Output of a DFT surrogate for materials that may not exist (not simulated directly).

Task: estimate the ML-DFT (r2SCAN) result for AgMn$_{2}$Sr$_{3}$ in Pnma, #62.
Answer: electron-phonon resistivity at 300 K 90 uOhm cm

Q: What does ML-DFT (PBEsol) give for Ga$_{15}$In$_{12}$Sc$_{3}$Sn$_{3}$Zn in I4/mmm, #139?
A: The electron-phonon resistivity at 300 K is 35 uOhm cm.

Q: What does ML-PBEsol+SOC give for C$_{3}$Nb$_{5}$Sn$_{2}$Ti$_{5}$ in Pmma, #51?
A: The electron-phonon resistivity at 300 K is 66 uOhm cm.

Q: What does ML-DFT (PBEsol) give for Ca$_{5}$Sn$_{2}$Sr$_{5}$Zn$_{4}$ in R$\bar{3}$m, #166?
A: The electron-phonon resistivity at 300 K is 87 uOhm cm.

Task: estimate the ML-DFT (r2SCAN) result for In$_{2}$PtSr in Cmcm, #63.
Answer: electron-phonon resistivity at 300 K 20 uOhm cm

Task: estimate the ML-DFT (r2SCAN) result for Ni$_{2}$Sr$_{13}$ in P$\bar{1}$, #2.
Answer: electron-phonon resistivity at 300 K 42 uOhm cm

Task: estimate the ML-DFT (r2SCAN) result for AlIn$_{4}$Y$_{5}$ in I4/m, #87.
Answer: electron-phonon resistivity at 300 K 32 uOhm cm

Task: estimate the ML-DFT (r2SCAN) result for HfMo$_{4}$Zr in F$\bar{4}$3m, #216.
Answer: electron-phonon resistivity at 300 K 12 uOhm cm

Task: estimate the ML-PBEsol+SOC result for BrGaY in P$\bar{3}$m1, #164.
Answer: electron-phonon resistivity at 300 K 82 uOhm cm

Q: What does ML-DFT (r2SCAN) give for N$_{31}$Ti$_{24}$ in C2/m, #12?
A: The electron-phonon resistivity at 300 K is 108 uOhm cm.

Q: What does ML-DFT (r2SCAN) give for HfMg2Al in Cmcm?
A: The electron-phonon resistivity at 300 K is 28 uOhm cm.

Q: What does ML-DFT (r2SCAN) give for GaIn$_{7}$ in P$\bar{4}$3m, #215?
A: The electron-phonon resistivity at 300 K is 14 uOhm cm.